Surrogate-model predictions

ML-predicted r2SCAN gives P migration by the vacancy mechanism in Ga2O3 (C2/m) (β-phase, on O's site, paired with a vacancy of O, charge +1) an energy barrier for diffusion (excluding formation) of 2.39 eV.
ML-r2SCAN gives mobile interstitial Co in the 0 charge state in zinc-blende GaSb an energy barrier for diffusion (excluding formation) of 0.23 eV.